Estimates, from a fitted model

For each compound: ML-estimated formation enthalpy [eV/atom]; ML-estimated highest phonon frequency [cm⁻¹]; ML-estimated bulk modulus [GPa]; ML-estimated Debye temperature Θ_D [K]; ML-estimated shear modulus μ [GPa]
Cs2Sm2Zr3O10 = -3.5, 738, 121, 431, 67
Ru3W5 = 0.04, 251, 319, 360, 120
IrI3 = -0.22, 190, 22.8, 127, 13
Na2TiO3 = -2.7, 766, 65, 469, 34
Ag2Mg17 (P63/mmc) = -0.04, 268, 39.5, 338, 20
Ba3TeS6 = -1.5, 400, 34.8, 210, 17
SrSnLa2O6 (R-3) = -3.2, 643, 123, 397, 58
PtTl = -0.19, 144, 112, 188, 39
Ba5As3 (Pnma) = -1.2, 158, 32.7, 176, 16
GdCuIr4 = -0.35, 255, 216, 264, 80
RbYF4 = -4.0, 431, 48.5, 306, 23
SiPt3 (P4/mbm) = -0.59, 371, 239, 248, 65
Ag5Al = -0.05, 221, 103, 233, 31
Co2Li = 0.02, 368, 102, 386, 41
NI = 0.57, 1070, 10.0, 120, 6.3
CuH8Br2O4 = -0.9, 3503, 21.2, 277, 11
Cr5Sb3 = -0.07, 265, 86, 304, 45
EuIn = -0.58, 109, 33.8, 172, 20
VS3 = -0.8, 595, 42.7, 317, 25
Ca5Pd2F14 = -3.5, 509, 78, 414, 35
SiAu = -0.05, 361, 113, 233, 38
Ti2Sn3O6 = -2.3, 646, 69, 328, 34
Cl9Cs2K3NaY = -2.4, 276, 17.0, 191, 9
BeF4 = -1.9, 971, 9.5, 271, 9